Approximate values from a learned model

At the ML-r²SCAN+rVV10 level, ML antimonene in contact with AuAl$_{2}$(111) shows an unrelaxed W$_{sep}$ of 0.87 J m⁻².
According to ML-r²SCAN+rVV10, ML MoS$_{2}$ in contact with NbN(100) has an unrelaxed W$_{sep}$ of 1.23 J m⁻².
According to ML-r²SCAN+rVV10, monolayer α-In2Se3 (octahedral In down) on Al(100) has an unrelaxed W$_{sep}$ of 4.03 J m⁻².
According to ML-r²SCAN+rVV10, ML WSSe (S side down) in contact with Zr(0001) has an unrelaxed W$_{sep}$ of 2.68 J m⁻².
At the ML-r²SCAN+rVV10 level, ML MoSe$_{2}$ in contact with Ag(111) shows an unrelaxed W$_{sep}$ of 0.71 J m⁻².
According to ML-r²SCAN+rVV10, ML Bi$_{2}$Te$_{3}$ in contact with Pb(110) has an unrelaxed W$_{sep}$ of 0.45 J m⁻².
According to ML-r²SCAN+rVV10, ML SnS in contact with Hf(10$\bar{1}$0) has an unrelaxed W$_{sep}$ of 4.67 J m⁻².
According to ML-r²SCAN+rVV10, ML GaS in contact with TaN(100) has an unrelaxed W$_{sep}$ of 2.09 J m⁻².
According to ML-r²SCAN+rVV10, ML WSi$_{2}$N$_{4}$ in contact with Pb(110) has an unrelaxed W$_{sep}$ of 0.29 J m⁻².
According to ML-r²SCAN+rVV10, ML MoSSe (S side down) in contact with HfTe$_{2}$ has an unrelaxed W$_{sep}$ of 0.26 J m⁻².
According to ML-r²SCAN+rVV10, ML PtS$_{2}$ in contact with 1T-TaS$_{2}$ has an unrelaxed W$_{sep}$ of 0.28 J m⁻².
According to ML-r²SCAN+rVV10, ML SnSe$_{2}$ in contact with NbN(100) has an unrelaxed W$_{sep}$ of 2.34 J m⁻².
According to ML-r²SCAN+rVV10, ML PbI$_{2}$ in contact with Pt(100) has an unrelaxed W$_{sep}$ of 1.54 J m⁻².
At the ML-r²SCAN+rVV10 level, ML SnSe in contact with Sn(101) shows an unrelaxed W$_{sep}$ of 0.54 J m⁻².
At the ML-r²SCAN+rVV10 level, monolayer PdS2 on NiSi2(110) shows an unrelaxed W$_{sep}$ of 0.71 J m⁻².
According to ML-r²SCAN+rVV10, ML ZrS$_{3}$ in contact with MoSi$_{2}$(110) has an unrelaxed W$_{sep}$ of 1.48 J m⁻².